ML-HSE06 gives the LiVO2 (001) surface in No. 141 (from the bulk band edges) an EA of 1.35 eV.